Surrogate-model predictions

* film of FePd (101) on Cu (110): ML-r2SCAN+rVV10 work of separation 3.14 J m⁻²
* film of KMgH₃ (110) on KMgF₃ (110): ML-r2SCAN+rVV10 work of separation 1.67 J m⁻²
* interface between Ce (111) and MgCO₃ (101̄4): ML-r2SCAN+rVV10 (remark: this method failed a lab check: a work of adhesion's change between two substrates) work of separation 0.82 J m⁻²
* Fddd Ag2SO4(001) on Pmn21 Cu2ZnSiS4(110): ML-r2SCAN+rVV10 work of separation 0.76 J m⁻²
* film of BaF₂ (111) on rhombohedral GeTe (112̄0): ML-r2SCAN+rVV10 work of separation 0.25 J m⁻²
* interface between Ir (111) and Ta₂O₅ (100): ML-r2SCAN+rVV10 (remark: this method failed a lab check: a work of adhesion's change between two substrates) work of separation 1.11 J m⁻²
* interface between Ga (010) and LiF (001): ML-r2SCAN+rVV10 (remark: this method failed a lab check: a work of adhesion's change between two substrates) work of separation 0.23 J m⁻²
* film of ZrN (100) on FePd (001): ML-r2SCAN+rVV10 work of separation 3.6 J m⁻²
* interface between Tl (0001) and BaF₂ (110): ML-r2SCAN+rVV10 (remark: this method failed a lab check: a work of adhesion's change between two substrates) work of separation 0.33 J m⁻²
* film of Ta (110) on Pt₃Ge (211): ML-r2SCAN+rVV10 work of separation 5.11 J m⁻²
* film of ThIr₅ (101̄0) on MgPSe₃ (0001): ML-r2SCAN+rVV10 (remark: this method failed a lab check: work of separation) work of separation 2.2 J m⁻²
* Fm-3m Ba2MgWO6(111) on C2/c BiO2(100): ML-r2SCAN+rVV10 work of separation 1.53 J m⁻²